Surrogate-model predictions

surrogate r2SCAN+rVV10 predicts that perovskite GdScO₃(001) covered by cubic LaPt₂(100) (remark: this method failed a lab check: work of separation) has a work per unit area to separate the interface into two free surfaces of 1.89 J/m2. surrogate r2SCAN+rVV10 predicts that hexagonal AuSn(0001) covered by cubic SrTl(111) has a work per unit area to separate the interface into two free surfaces of 2.24 J/m2. surrogate r2SCAN+rVV10 predicts that the La(111)/Nb₂C(011̄2) interface (remark: this method has passed no lab check, and failed one on pairs that react) has a reversible work per unit area to separate the interface into two free surfaces of 2.75 J/m2. surrogate r2SCAN+rVV10 predicts that Fm-3m Ir2P(110) on Pnnm CrB4(100) has a work per unit area to separate the interface into two free surfaces of 4.31 J/m2. surrogate r2SCAN+rVV10 predicts that I4/m Ti4O5(101) on P21/m TaS3(10-1) has a work per unit area to separate the interface into two free surfaces of 2.88 J/m2. surrogate r2SCAN+rVV10 gives tetragonal Ta₃B₂(111) covered by cubic Fe(110) a work per unit area to separate the interface into two free surfaces of 4.89 J/m2. surrogate r2SCAN+rVV10 predicts that cubic PrB₆(111) covered by orthorhombic V₂B₃(010) has a work per unit area to separate the interface into two free surfaces of 3.19 J/m2. surrogate r2SCAN+rVV10 gives trigonal IrGe₄(0001) covered by CrB-type NiB(110) a work per unit area to separate the interface into two free surfaces of 2.55 J/m2. surrogate r2SCAN+rVV10 predicts that fcc Pd(111) covered by tetragonal Ta₅Si₃(110) has a work per unit area to separate the interface into two free surfaces of 4.87 J/m2. surrogate r2SCAN+rVV10 gives La(111) on WO3(010) (monoclinic tungsten trioxide structure) (remark: this method failed a lab check: a work of adhesion's change between two substrates) a reversible work per unit area to separate the interface into two free surfaces of 3.11 J/m2. surrogate r2SCAN+rVV10 gives P-3m1 TiTe2(0001) on Cmcm Ta3N5(001) (remark: this method failed a lab check: work of separation) a work per unit area to separate the interface into two free surfaces of 0.63 J/m2. surrogate r2SCAN+rVV10 gives I4/mmm NbGa3(112) on Pna21 MgGeN2(010) (remark: this method failed a lab check: work of separation) a work per unit area to separate the interface into two free surfaces of 2.07 J/m2. surrogate r2SCAN+rVV10 predicts that rhombohedral RbHoO₂(101̄4) covered by trigonal Sb₂Te(0001) (remark: this method failed a lab check: work of separation) has a work per unit area to separate the interface into two free surfaces of 0.34 J/m2. surrogate r2SCAN+rVV10 gives trirutile MgSb₂O₆(001) covered by cubic TbNiSb(110) a work per unit area to separate the interface into two free surfaces of 3.3 J/m2. surrogate r2SCAN+rVV10 gives monoclinic As₂Te₃(100) covered by wurtz-stannite Cu₂ZnSiS₄(110) a work per unit area to separate the interface into two free surfaces of 0.29 J/m2. surrogate r2SCAN+rVV10 predicts that P63/mmc Tc(10-11) on Pm-3m YPt3(111) has a work per unit area to separate the interface into two free surfaces of 4.42 J/m2. surrogate r2SCAN+rVV10 gives rhombohedral CuInO₂(112̄0) covered by tetragonal Nb₅Se₄(110) (remark: this method failed a lab check: work of separation) a work per unit area to separate the interface into two free surfaces of 1.1 J/m2. surrogate r2SCAN+rVV10 predicts that tetragonal Mo₂B(211) covered by tetragonal TiAlN₂(001) [rock salt (100)] has a work per unit area to separate the interface into two free surfaces of 3.23 J/m2. surrogate r2SCAN+rVV10 predicts that η′-Cu₆Sn₅(001) covered by tetragonal Hf₃Si₂(100) has a work per unit area to separate the interface into two free surfaces of 3.25 J/m2. surrogate r2SCAN+rVV10 gives orthorhombic AlInN₂(010) [wurtzite (10-10)] covered by orthorhombic NbB(010) (remark: this method failed a lab check: work of separation) a work per unit area to separate the interface into two free surfaces of 3.23 J/m2. surrogate r2SCAN+rVV10 predicts that hexagonal TiB₂(0001) covered by monoclinic Ir₄Si₅(001) has a work per unit area to separate the interface into two free surfaces of 5.17 J/m2. surrogate r2SCAN+rVV10 gives orthorhombic YSi(010) covered by hexagonal Be(0001) a work per unit area to separate the interface into two free surfaces of 2.25 J/m2. surrogate r2SCAN+rVV10 predicts that orthorhombic Nb₃B₄(001) covered by orthorhombic PtSi(100) has a work per unit area to separate the interface into two free surfaces of 4.07 J/m2. surrogate r2SCAN+rVV10 predicts that bcc W(100) covered by cubic LaSe(100) has a work per unit area to separate the interface into two free surfaces of 2.25 J/m2. surrogate r2SCAN+rVV10 predicts that orthorhombic InOF(011) covered by C15 MgCu₂(100) (remark: this method failed a lab check: work of separation) has a work per unit area to separate the interface into two free surfaces of 2.07 J/m2. surrogate r2SCAN+rVV10 gives I4/m Ti4O5(101) on Fd-3m LiGa(111) a work per unit area to separate the interface into two free surfaces of 2.25 J/m2. surrogate r2SCAN+rVV10 gives Fm-3m Ir(100) on Fm-3m NaBr(100) (remark: this method failed a lab check: work of separation) a work per unit area to separate the interface into two free surfaces of 0.53 J/m2. surrogate r2SCAN+rVV10 gives orthorhombic GeSe(100) covered by cubic LaSb(100) (remark: this method failed a lab check: work of separation) a work per unit area to separate the interface into two free surfaces of 0.68 J/m2. surrogate r2SCAN+rVV10 predicts that tetragonal SrHBr(001) covered by cubic LuS(100) (remark: this method failed a lab check: work of separation) has a work per unit area to separate the interface into two free surfaces of 0.32 J/m2. surrogate r2SCAN+rVV10 predicts that orthorhombic MgB₇(001) covered by hexagonal Ho(0001) (remark: this method failed a lab check: work of separation) has a work per unit area to separate the interface into two free surfaces of 3.66 J/m2. surrogate r2SCAN+rVV10 gives orthorhombic CsPbBr₃(010) covered by cubic ZnSe(110) a work per unit area to separate the interface into two free surfaces of 0.4 J/m2. surrogate r2SCAN+rVV10 predicts that tetragonal Ga₂Te₅(101) covered by rhombohedral AgScO₂(011̄2) has a work per unit area to separate the interface into two free surfaces of 0.41 J/m2.